Estimates, from a fitted model

# ML-estimated lattice component of the thermal conductivity [W/(m K)]; ML-estimated formation enthalpy [eV/atom]; ML-estimated Debye temperature θ_D [K]; ML-estimated volume per atom V₀ [Å³]; ML-estimated bulk modulus [GPa]
Ce$_{0.91}$Fe$_{3.4}$Ru$_{0.6}$Sb$_{11.97}$ | 1.46 -0.24 295 22.5 91
Na2Mg5Sn3 | 1.72 -0.29 267 26.1 34.6
Ba0.98Fe3.5Co0.5Sb12.08 [Im-3] | 1.71 -0.21 284 23.0 88
NdSi₁.₂Ni₂Ge₀.₈ | 7.3 -0.75 382 15.89 122
OsSb$_{2}$O | 4.50 -0.57 229 19.67 106
Eu$_{0.95}$Fe$_{3.92}$Ru$_{0.08}$Sb$_{12}$ | 1.59 -0.21 281 22.6 88
CdCu$_{2}$O$_{2}$ | 2.93 -0.84 253 13.36 96
Pr$_{0.784}$Ca$_{0.196}$Ru$_{4}$Sb$_{12.08}$ | 1.59 -0.35 263 23.5 99
Al0.5In0.5As | 13.7 -0.44 301 25.0 68
Al$_{0.13}$Ga$_{0.87}$Sb | 16.7 -0.23 273 28.6 57
OsRh3 | 20.8 0.01 464 13.72 295
Sr$_{2}$CaBSb$_{3}$ | 1.24 -0.76 205 30.4 36.4
VSnTe$_{3}$ | 1.32 -0.37 168 27.9 36.6
ErCd$_{2}$Br$_{2}$ [P-3m1] | 1.79 -1.14 168 27.4 32.2
SmB₂Rh₂ | 12.6 -0.73 330 14.07 168
Rb$_{2}$S$_{6}$Sn$_{2}$Zn | 1.17 -0.94 192 27.9 20.1
Ca$_{0.0384}$Eu$_{0.9216}$Fe$_{4}$Sb$_{11.94}$ | 1.61 -0.22 284 22.6 87
TmMg$_{0.5}$Br$_{0.5}$In | 2.37 -0.77 222 25.3 55
Ca(BeSb)$_{2}$ [P-3m1] | 7.5 -0.43 319 21.8 57
CsIn5Se8 | 1.01 -0.77 164 30.2 24.3
ZrTeAs | 5.9 -1.00 321 22.3 89
Sc$_{3}$Se$_{4}$ | 4.09 -1.92 315 22.5 66
Ca$_{2}$Mg$_{2}$P$_{3}$ | 3.62 -1.13 439 22.0 56
NiC | 18.3 0.16 559 8.58 222
La$_{0.75}$Tb$_{0.25}$Ni$_{0.74}$Bi$_{1.9}$ | 1.33 -0.68 185 26.1 74
KBe$_{4}$As$_{3}$ [P4/mmm] | 5.3 -0.37 376 17.39 49.5
Zr$_{5}$Ga$_{2}$P$_{6}$ | 7.1 -1.23 440 18.19 119
NbAlFe1.6Ru0.4 | 15.2 -0.41 539 13.34 206
MnSeMo | 5.9 -0.43 302 16.91 98
LaScAs | 4.29 -1.19 286 25.2 71
Cu$_{2}$Ga$_{0.16}$Ge$_{0.84}$Se$_{3}$ | 2.06 -0.32 243 21.7 50
Mg$_{2}$ScAs$_{2}$ | 5.7 -0.99 372 21.0 62